# Properties predicted by machine learning for possibly hypothetical materials (not first-principles results)

formula  symmetry  case  method  remark  (0/−) CTL above the VBM [eV]
N5Si3Y  P2_12_12_1, no. 19  vanadium at the Y position  ML-DFT-HSE06  further charges may be stable  2.36
OPYZn  R-3m, no. 166  Mg at the Y position  ML-r²SCAN with HSE06 band edges  further charges may be stable  0.01
BaMgO2  Cmcm, no. 63  Ni at the Mg position  ML-r²SCAN with HSE06 band edges  further charges may be stable  3.58
CdSnP2  I-42d  Co on Cd's site  ML-r²SCAN with HSE06 band edges  further charges may be stable  1.11
NaSb2  P21/c  Ge on Sb's site  ML-r²SCAN with HSE06 band edges  further charges may be stable  0.06
GaSb  P6_3mc, no. 186  Mg at the Ga position  ML-DFT-HSE06  further charges may be stable  0.02
Cs3InSb2  C2/m, no. 12  Fe at the In position  ML-DFT-HSE06  further charges may be stable  0.70
Cu7GaMg2S3Se4  C2, no. 5  vacancy on the Se sublattice  ML-r²SCAN with HSE06 band edges  further charges may be stable  1.49